README: all listed values are machine-learned estimates of what the stated method would give and should not be cited as calculations or measurements. Some random noise has been added.

The binding energy (cost of moving the two defects far apart, all species neutral) that estimated HSE06 assigns to the Mo interstitial and the Ag_i defect on neighbouring sites in zinc-blende InP is about 0.7 eV.
Note on antifluorite-type Na2O(111) covered first with 0.33 ML of S and then with Tl(0001) (remark: this method failed a lab check: a work of adhesion's change between two substrates): relaxed work of separation with estimated r2SCAN+rVV10 is 0.6 J/m2.
We consider Ga on a host lattice site at the interface between CuTe and Si(001) (remark: an idealized interface), for which the estimated r2SCAN solute segregation energy (energy with the dopant at its preferred interface site less that with it in the semiconductor) is -1.4 eV.
At the estimated r2SCAN level, the dopant segregation energy (best interface site relative to the semiconductor interior, negative if the interface is preferred) for the Ca/Si(110) interface with vanadium at an interstitial site (remark: an idealized interface) is -2.14 eV.
[estimated HSE06] The neutral complex binding energy for a defect pair in SiGe, ordered as zinc blende (the real alloy is random) with substitutional P on the Ge site next to the N_Si substitutional defect is 1.5 eV.
Going by estimated HSE06, the binding energy (drop in energy from two distant neutral defects to one neutral pair) for the Au interstitial in the first coordination shell of Nb at an interstitial site in SiGe (F-43m) should be 1.09 eV.
Turning to the first-neighbour pair formed by an interstitial Zr atom and a single Te atom replacing O in HfSiO4, the estimated HSE06 complex binding energy (sum of the two neutral formation energies minus that of the neutral pair) amounts to 0.8 eV.
Within estimated HSE06, the association energy (energy released on pairing, with all species neutral) for the Li interstitial immediately neighbouring the Sc interstitial in quartz-type GeO2 comes to about 0.6 eV.
Method: estimated r2SCAN+rVV10; property: relaxed work of separation (impurity left on the energetically preferred surface); structure: HfSiO4(101) (zircon structure) covered first with 11.4 Cl atoms per square nanometre and then with Cu(111) (remark: this method failed a lab check: a work of adhesion's change between two substrates); value: 0.76 J/m2.
The value we adopt for the estimated HSE06 binding energy (neutral pair relative to its separate neutral parts, positive if bound) of the nearest-neighbour configuration of a vacant O site and an interstitial O atom in rock-salt MgO is 10.37 eV.
